A fitted model's guesses for possibly hypothetical materials (not simulated directly).

| crystal | space group | method | result |
|---|---|---|---|
| B6Ru2W | #191 | ML-r2SCAN meta-GGA | CIE L* 79.6 |
| BaCl50Ga2Rb7V7 | #46 | ML-r²SCAN+rVV10 shifted to the HSE06 gap | lowest photon energy with direct absorption coefficient α_dir ≥ 10 μm⁻¹ 2.25 eV |
| RbCl(110) on CdCN2(01-12), coincidence cell 2 | - | ML-r²SCAN+rVV10 with HSE06 band edges | ΔEc (RbCl relative to CdCN2) 0.71 eV |
| InMnNi | #107 | ML-r2SCAN meta-GGA | energy change from FM to the most stable non-FM ordering 27 meV per magnetic atom |